Machine-learning estimates, not calculations

At the ML-HSE06 level, a nearest-neighbor pair of Y substituting for Si and a P atom occupying an O site in sinoite (Si2N2O) (remark: shallow levels aren't counted) shows a transition level above valence band (0/-1) of 2.6 eV.

According to ML-estimated HSE06, a complex of an extra, interstitial Co atom and an extra, interstitial H atom in bixbyite In2O3 (Ia-3) has a binding energy when E_F lies at the host's own trapped hole's level of -0.9 eV.

According to ML-predicted r2SCAN, Au migration by the interstitial mechanism in InGaAs2 (P-4m2) (ordered zinc-blende, charge -1) has a diffusion barrier of 0.54 eV.

At the surrogate HSE06 level, Nb at a site normally held by Hf with the Co_i defect as its nearest neighbour in monoclinic HfO2 shows a binding energy (positive if they attract) (Nb_Hf(+1) + Co_i(+3) → Nb_Hf–Co_i(+4)) of -0.5 eV.

According to ML-estimated HSE06, the Al_O-As_Al pair in alpha-Al2O3 has a complex binding energy for total charge +7 of -2.27 eV.

According to ML-HSE06, the C_Zr-Sc_Zr pair in monoclinic ZrO2 (remark: shallow levels aren't counted) has a 0/-1 level, VBM-referenced of 1.06 eV.

According to estimated HSE06, an interstitial Cu atom adjacent to F occupying one Si site in c-Si has a defect-pair binding energy for F_Si(0) + Cu_i(+1) → F_Si–Cu_i(+1) of 1.14 eV.

According to ML-estimated HSE06, the O_Be-Zr_Be complex in bromellite (BeO) (remark: shallow levels aren't counted) has a E(+1/0) − E_VBM of 4.3 eV.

According to estimated r2SCAN, interstitial Ru atoms [+2] in rhombohedral LiTaO3 has a long-range migration barrier of 2.61 eV.

According to surrogate HSE06, Hf on the Si site next to Se substituting for O in hafnon, HfSiO4 has a complex binding energy, Hf_Si(0) + Se_O(+1) → Hf_Si–Se_O(+1) of 0.79 eV.

According to ML-estimated r2SCAN, the Cr_C–V_C complex in TiC (Fm-3m) (rock-salt) has an energy barrier for diffusion (excluding formation) of 4.79 eV.

According to ML-estimated r2SCAN, the Zr interstitial in the +1 charge state in C (diamond-cubic) has a kinetic barrier to long-range diffusion of 2.38 eV.

At the ML-HSE06 level, Pd on Ge's site next to interstitial O in SiGe, ordered as zinc blende (the real alloy is random) shows an association energy for Pd_Ge(-2) + O_i(0) → Pd_Ge–O_i(-2) of 0.44 eV.

According to ML-HSE06, the first-neighbour pair formed by the Sn_B substitutional defect and substitutional Mg on the B site in h-BN (P63/mmc) (remark: shallow levels aren't counted) has a +2/+1 thermodynamic level (from VBM) of 0.44 eV.

According to surrogate HSE06, Mo at a site normally held by Ge with the F_Ge substitutional defect as its nearest neighbour in diamond-cubic Ge (Fd-3m) (remark: shallow levels aren't counted) has a transition level for +2/+1 relative to the VBM of 0.02 eV.

At the ML-estimated r2SCAN level, diffusing Ge interstitials carrying total charge +2 in SnO2 (P42/mnm) (rutile) shows a migration enthalpy of 0.97 eV.